Calculated results with some random noise added

We ran approximate HSE06 on interstitial tantalum diffusion in Al2O3 in R-3c (corundum, charge +5) (remark: 1 of the search's elastic bands or relaxations gave no result, which could hide a lower path; In r2SCAN a form with the displaced host atom further from the guest, or the host further rearranged, lies up to 0.3 eV below the lowest compact form) and found that its rate-limiting migration barrier (along [0 0 1]) is 4.85 eV.
When substitutional Ga on the Al site immediately neighbouring substitutional Li on the Al site in wurtzite AlN in P63mc is calculated with approximate HSE06, the (-1/-2) level measured from the valence band maximum is 1.57 eV.